Formula & Symmetry & System & Functional & Remark & Result \\
\hline
Sn$_{8}$Ba$_{7}$F$_{58}$ & C222 & - & ML-hybrid DFT (HSE06) & - & estimated band gap E$_{g}$ 3.57 eV \\
a-Ni$_{0.72}$Ta$_{0.24}$P$_{0.04}$ & - & - & ML-DFT (r2SCAN) & a learned potential made the glass & per-atom formation energy -0.19 eV per atom \\
ZnSnSb$_{2}$(100) [I-42d]/RuTe$_{2}$(100) [Pa-3] heterojunction & - & - & ML-r2SCAN+rVV10 with HSE06 band edges & - & E$_{v}$(film) - E$_{v}$(substrate) 1.04 eV \\
ZrTa7Fe7Mo3W14 & P3m1 & (11-20) surface & ML-DFT (r2SCAN) & - & vacuum work function 4.62 eV \\
Au & Fm-3m & dilute Sb solute & ML-DFT (r2SCAN) & - & solution energy referenced to the solute's elemental chemical potential 0.60 eV \\
melt-quenched amorphous Zn$_{0.53}$Hf$_{0.47}$O$_{1.47}$ & - & - & ML-r2SCAN+rVV10 & a learned potential made the glass & density ρ 7.80 g cm⁻³ \\
a-Fe$_{0.61}$Co$_{0.17}$Si$_{0.04}$P$_{0.18}$ & - & - & ML-DFT (r2SCAN) & a learned potential made the glass & density ρ 7.26 g cm⁻³ \\
PtZn$_{6}$Nb & Amm2 & - & ML-DFT (r2SCAN) & - & bulk elastic modulus 133 GPa \\